Learned estimates of DFT results for possibly hypothetical materials (not simulated directly):

When Sc2TiMnMoO9 (space group P21/c) is calculated with ML-r2SCAN+U (remark: without LO-TO splitting), the maximum zone-center phonon frequency (no LO-TO splitting) is 804 cm^-1. When GaInS₃SeZn (space group No. 1) is calculated with ML-r2SCAN+rVV10 (remark: without LO-TO splitting), the maximum zone-center phonon frequency (no LO-TO splitting) is 347 cm^-1.